Machine-learning estimates, not calculations

chalcopyrite AgGaTe2 (101) deposited on cubic KBr (110) by estimated r²SCAN+rVV10 -> interface separation energy 0.24 J m-2